ML estimates for materials that may not exist (not first-principles results)

With ML-HSE06 + spin-orbit coupling, we obtain for a zinc selenide/Al0.0625Ga0.9375As0.625Sb0.375 heterostructure, (001) orientation, at the in-plane lattice constant of Zn0.875Cd0.125Se (remark: this method failed a lab check) an electron barrier from ZnSe into Al0.0625Ga0.9375As0.625Sb0.375 of 0.02 eV.
Calculations on a Ge0.125Si0.875/Ge0.25Si0.75 heterostructure, (001) orientation, at the in-plane lattice constant of Si with ML-HSE06 + spin-orbit coupling (remark: this method failed a lab check) yield an electron barrier from Si0.875Ge0.125 into Si0.75Ge0.25 of 0.04 eV.
With ML-HSE06 + spin-orbit coupling, we obtain for an indium phosphide/In0.625Ga0.375As0.8125Sb0.1875 heterostructure, (110) orientation, at the in-plane lattice constant of InP (remark: this method failed a lab check) an electron barrier from InP into In0.625Ga0.375As0.8125Sb0.1875 of -0.27 eV.
With ML-HSE06 + spin-orbit coupling, we obtain for AlP0.125Sb0.875/In0.125Al0.6875Ga0.1875As0.4375Sb0.5625 on GaSb(110) (remark: this method failed a lab check) an electron barrier from AlP0.125Sb0.875 into In0.125Al0.6875Ga0.1875As0.4375Sb0.5625 of -0.26 eV.
Calculations on a ZnSe0.9375S0.0625/In0.0625Al0.9375As0.5625Sb0.4375 heterostructure, (001) orientation, at the in-plane lattice constant of GaSb with ML-HSE06 + spin-orbit coupling (remark: this method failed a lab check) yield an electron barrier from ZnS0.0625Se0.9375 into In0.0625Al0.9375As0.5625Sb0.4375 of 0.56 eV.
Calculations on an Al0.8125In0.1875N/Ga0.625In0.375N heterostructure, (0001) orientation, at the in-plane lattice constant of Al0.4375Ga0.5625N with ML-HSE06 + spin-orbit coupling (remark: this method failed a lab check) yield an electron barrier from In0.1875Al0.8125N into In0.375Ga0.625N of -1.23 eV.
With ML-HSE06 + spin-orbit coupling, we obtain for an In0.6875Ga0.3125As0.0625P0.75Sb0.1875/In0.125Ga0.875As0.3125Sb0.6875 heterostructure, (001) orientation, at the in-plane lattice constant of CdS0.625Se0.375 (remark: this method failed a lab check) an electron barrier from In0.6875Ga0.3125As0.0625P0.75Sb0.1875 into In0.125Ga0.875As0.3125Sb0.6875 of 0.19 eV.
Calculations on a gallium phosphide/In0.6875Ga0.3125As0.8125P0.1875 heterostructure, (110) orientation, at the in-plane lattice constant of GaP with ML-HSE06 + spin-orbit coupling (remark: this method failed a lab check) yield an electron barrier from GaP into In0.6875Ga0.3125As0.8125P0.1875 of -0.80 eV.
Calculations on a GaSb0.3125As0.6875/In0.25Al0.25Ga0.5As heterostructure, (001) orientation, at the in-plane lattice constant of GaP with ML-HSE06 + spin-orbit coupling (remark: this method failed a lab check) yield an electron barrier from GaAs0.6875Sb0.3125 into In0.25Al0.25Ga0.5As of -0.02 eV.
With ML-HSE06 + spin-orbit coupling, we obtain for a CdTe0.4375Se0.5625/In0.4375Al0.125Ga0.4375As heterostructure, (001) orientation, at the in-plane lattice constant of InP (remark: this method failed a lab check) an electron barrier from CdSe0.5625Te0.4375 into In0.4375Al0.125Ga0.4375As of -0.06 eV.
Calculations on an In0.125Al0.875As0.3125Sb0.6875/aluminum arsenide heterostructure, (001) orientation, at the in-plane lattice constant of InAs with ML-HSE06 + spin-orbit coupling (remark: this method failed a lab check) yield an electron barrier from In0.125Al0.875As0.3125Sb0.6875 into AlAs of -0.50 eV.
With ML-HSE06 + spin-orbit coupling, we obtain for an In0.125Al0.8125Ga0.0625Sb/Ga0.9375Al0.0625Sb heterostructure, (110) orientation, at the in-plane lattice constant of InAs (remark: this method failed a lab check) an electron barrier from In0.125Al0.8125Ga0.0625Sb into Al0.0625Ga0.9375Sb of -0.27 eV.
With ML-HSE06 + spin-orbit coupling, we obtain for a MgTe0.875Se0.125/Cd0.375Hg0.625Te heterostructure, (001) orientation, at the in-plane lattice constant of GaSb (remark: this method failed a lab check) an electron barrier from MgSe0.125Te0.875 into Hg0.625Cd0.375Te of -1.49 eV.
With ML-HSE06 + spin-orbit coupling, we obtain for Al0.9375Ga0.0625P/In0.125Al0.125Ga0.75P on GaAs(110) (remark: this method failed a lab check) an electron barrier from Al0.9375Ga0.0625P into In0.125Al0.125Ga0.75P of 0.35 eV.
Calculations on In0.25Ga0.75As/Al0.375Ga0.625As on GaAs(001) with ML-HSE06 + spin-orbit coupling (remark: this method failed a lab check) yield an electron barrier from In0.25Ga0.75As into Al0.375Ga0.625As of 0.55 eV.
With ML-HSE06 + spin-orbit coupling, we obtain for In0.1875Al0.625Ga0.1875As/Al0.5625Ga0.4375As0.3125Sb0.6875 on GaAs(110) (remark: this method failed a lab check) an electron barrier from In0.1875Al0.625Ga0.1875As into Al0.5625Ga0.4375As0.3125Sb0.6875 of -0.16 eV.
With ML-HSE06 + spin-orbit coupling, we obtain for In0.5625Al0.4375P/Si0.65625Ge0.28125In0.0625 on Si0.40625Ge0.59375(001) (remark: this method failed a lab check) an electron barrier from In0.5625Al0.4375P into Si0.65625Ge0.28125In0.0625 of -0.31 eV.
With ML-HSE06 + spin-orbit coupling, we obtain for Si0.53125Ge0.46875/Al0.5625Ga0.4375As0.4375Sb0.5625 on InP(001) (remark: this method failed a lab check) an electron barrier from Si0.53125Ge0.46875 into Al0.5625Ga0.4375As0.4375Sb0.5625 of 0.87 eV.
Calculations on a gallium arsenide/AlSb0.6875As0.3125 heterostructure, (110) orientation, at the in-plane lattice constant of InP with ML-HSE06 + spin-orbit coupling (remark: this method failed a lab check) yield an electron barrier from GaAs into AlAs0.3125Sb0.6875 of 0.66 eV.
Calculations on an InP0.375As0.625/gallium arsenide heterostructure, (001) orientation, at the in-plane lattice constant of InP with ML-HSE06 + spin-orbit coupling (remark: this method failed a lab check) yield an electron barrier from InAs0.625P0.375 into GaAs of 0.20 eV.
Calculations on an In0.125Al0.1875Ga0.6875As0.1875Sb0.8125/Zn0.0625Cd0.3125Mg0.625Se heterostructure, (001) orientation, at the in-plane lattice constant of In0.375Al0.625As with ML-HSE06 + spin-orbit coupling (remark: this method failed a lab check) yield an electron barrier from In0.125Al0.1875Ga0.6875As0.1875Sb0.8125 into Zn0.0625Cd0.3125Mg0.625Se of -0.29 eV.
Calculations on a Ga0.8125Al0.1875As/mercury selenide heterostructure, (110) orientation, at the in-plane lattice constant of Al0.5625Ga0.4375As with ML-HSE06 + spin-orbit coupling (remark: this method failed a lab check) yield an electron barrier from Al0.1875Ga0.8125As into HgSe of -1.19 eV.
Calculations on a gallium antimonide/Al0.625In0.375As heterostructure, (110) orientation, at the in-plane lattice constant of GaSb with ML-HSE06 + spin-orbit coupling (remark: this method failed a lab check) yield an electron barrier from GaSb into In0.375Al0.625As of -0.44 eV.
With ML-HSE06 + spin-orbit coupling, we obtain for a Zn0.75Cd0.25O/Al0.75In0.25N heterostructure, (0001) orientation, at the in-plane lattice constant of GaN (remark: this method failed a lab check) an electron barrier from Cd0.25Zn0.75O into In0.25Al0.75N of 1.01 eV.
Calculations on a Ge0.53125Si0.46875/Ge0.1875Si0.8125 heterostructure, (001) orientation, at the in-plane lattice constant of GaAs with ML-HSE06 + spin-orbit coupling (remark: this method failed a lab check) yield an electron barrier from Si0.46875Ge0.53125 into Si0.8125Ge0.1875 of -0.31 eV.
With ML-HSE06 + spin-orbit coupling, we obtain for an InP0.5As0.5/In0.625Al0.25Ga0.125As0.6875Sb0.3125 heterostructure, (110) orientation, at the in-plane lattice constant of GaSb (remark: this method failed a lab check) an electron barrier from InAs0.5P0.5 into In0.625Al0.25Ga0.125As0.6875Sb0.3125 of 0.29 eV.
Calculations on a gallium arsenide/In0.3125Ga0.6875As0.125P0.875 heterostructure, (001) orientation, at the in-plane lattice constant of Zn0.6875Cd0.3125S with ML-HSE06 + spin-orbit coupling (remark: this method failed a lab check) yield an electron barrier from GaAs into In0.3125Ga0.6875As0.125P0.875 of 0.16 eV.
With ML-HSE06 + spin-orbit coupling, we obtain for GaAs0.9375P0.0625/In0.6875Al0.3125As on InP(001) (remark: this method failed a lab check) an electron barrier from GaAs0.9375P0.0625 into In0.6875Al0.3125As of 0.02 eV.
Calculations on an InP0.8125As0.1875/Al0.9375Ga0.0625As0.3125Sb0.6875 heterostructure, (001) orientation, at the in-plane lattice constant of GaSb with ML-HSE06 + spin-orbit coupling (remark: this method failed a lab check) yield an electron barrier from InAs0.1875P0.8125 into Al0.9375Ga0.0625As0.3125Sb0.6875 of 0.83 eV.
Calculations on an In0.1875Al0.8125As0.0625Sb0.9375/Al0.3125In0.6875As heterostructure, (110) orientation, at the in-plane lattice constant of GaSb with ML-HSE06 + spin-orbit coupling (remark: this method failed a lab check) yield an electron barrier from In0.1875Al0.8125As0.0625Sb0.9375 into In0.6875Al0.3125As of -1.09 eV.
With ML-HSE06 + spin-orbit coupling, we obtain for a Ga0.3125In0.6875As/In0.1875Al0.8125As0.4375P0.5625 heterostructure, (001) orientation, at the in-plane lattice constant of CdS (remark: this method failed a lab check) an electron barrier from In0.6875Ga0.3125As into In0.1875Al0.8125As0.4375P0.5625 of 0.63 eV.
Calculations on an Al0.25Ga0.75As0.875Sb0.125/Ga0.0625Al0.9375P heterostructure, (001) orientation, at the in-plane lattice constant of InP with ML-HSE06 + spin-orbit coupling (remark: this method failed a lab check) yield an electron barrier from Al0.25Ga0.75As0.875Sb0.125 into Al0.9375Ga0.0625P of -0.18 eV.